Compound  Symmetry  System  Functional  Remark  Transition level above valence band (+1/0) [eV]
Ba4P3  Pbam  S on P's site  ML-HSE06  further charges may be stable  1.04
rubidium copper telluride RbCu3Te2  C2/m, no. 12  rubidium self-interstitial (Rb_{i})  ML-HSE06  further charges may be stable  1.25
La2Si2O7  C2/m, no. 12  nickel-on-lanthanum substitution (Ni_{La})  ML-r2SCAN with HSE06 band edges  further charges may be stable  0.70
K2MgH4  I4/mmm  Sr on K's site  ML-HSE06  further charges may be stable  4.40
AgGa2AsSe2  I-4m2, no. 119  chromium-on-gallium substitution (Cr_{Ga})  ML-DD-RSH-CAM  further charges may be stable  0.01
Ga5C3N  P6_3/mmc, no. 194  nickel-on-gallium substitution (Ni_{Ga})  ML-r2SCAN with HSE06 band edges  further charges may be stable  0.43
lanthanum vanadium oxide LaVO4  Cmcm, no. 63  vanadium vacancy (Vac_{V})  ML-r2SCAN with HSE06 band edges  further charges may be stable  2.30
YOF  P4/nmm, no. 129  zirconium-on-yttrium substitution (Zr_{Y})  ML-DD-RSH-CAM  further charges may be stable  6.50
Ba3(BO3)As  P63/mmc  Si on B's site  ML-HSE06  further charges may be stable  0.64
NaCuTiS3  Pnma  Sn on Cu's site  ML-DD-RSH-CAM  further charges may be stable  1.01
Mg2PN3  Cmc21  Sc on Mg's site  ML-r2SCAN with HSE06 band edges  further charges may be stable  3.97
HgAlAsS  R3m, no. 160  sulfur on the arsenic site (S_{As})  ML-r2SCAN with HSE06 band edges  further charges may be stable  1.33
Ga2GeO5  Cmcm  Si on Ga's site  ML-r2SCAN with HSE06 band edges  further charges may be stable  4.59
barium strontium zirconium telluride Ba3SrZr2Te8  Pbam, no. 55  zirconium vacancy (V_{Zr})  ML-HSE06  further charges may be stable  0.17
ordered GaAs0.75P0.25  P-43m, no. 215  phosphorus on the gallium site (P_{Ga})  ML-DD-RSH-CAM  further charges may be stable  1.08
Cu2ZnGeSe4  I-42m  Ge on Zn's site  ML-r2SCAN with HSE06 band edges  further charges may be stable  0.44
BeCdSi2P4  I-42m  interstitial P  ML-r2SCAN+rVV10 with HSE06 band edges  further charges may be stable  0.92
HfS2  I-42d  F on S's site  ML-r2SCAN with HSE06 band edges  further charges may be stable  2.32
ordered Mg0.5Zn0.5Se  Pmn2_1, no. 31  aluminum-on-magnesium substitution (Al_{Mg})  ML-HSE06  further charges may be stable  2.97
Sc4Al2O9  P21/c  N on O's site  ML-r2SCAN with HSE06 band edges  further charges may be stable  1.93
praseodymium bismuth hafnium oxide PrBiHf2O7  Cc, no. 9  cobalt-on-bismuth substitution (Co_{Bi})  ML-r2SCAN with HSE06 band edges  further charges may be stable; 4f levels left out  1.03
Sr2As2TeO9  P-1  O vacancy  ML-DD-RSH-CAM  further charges may be stable  3.14
Ba5SrO6  C2/m  Mn on Sr's site  ML-r2SCAN with HSE06 band edges  further charges may be stable  1.90
scandium nitride ScN  Fm-3m, no. 225  oxygen-on-nitrogen substitution (O_{N})  ML-DD-RSH-CAM  further charges may be stable  0.94
CaSnS3  Cmc21  Mg on Sn's site  ML-r2SCAN+rVV10 with HSE06 band edges  further charges may be stable  0.56
Bi2AsS2  C2/m, no. 12  fluorine-on-sulfur substitution (F_{S})  ML-DD-RSH-CAM  further charges may be stable  0.61
barium zirconium titanium oxide Ba2ZrTiO6  Fm-3m, no. 225  carbon-on-oxygen substitution (C_{O})  ML-r2SCAN with HSE06 band edges  further charges may be stable  2.65
Sr3Al3Ge2SbO14  P321, no. 150  carbon-on-antimony substitution (C_{Sb})  ML-r2SCAN with HSE06 band edges  further charges may be stable  1.39
cadmium tantalum nitride Cd2TaN3  Cmc2_1, no. 36  indium-on-cadmium substitution (In_{Cd})  ML-HSE06  further charges may be stable  2.23
Sr2BiSbO6  R-3, no. 148  bismuth on the strontium site (Bi_{Sr})  ML-DD-RSH-CAM  further charges may be stable  2.95
K5InSe4  P21/c  Ba on K's site  ML-DD-RSH-CAM  further charges may be stable  3.62
sodium copper selenide NaCu3Se2  C2/m, no. 12  nickel-on-copper substitution (Ni_{Cu})  ML-r2SCAN with HSE06 band edges  further charges may be stable  0.28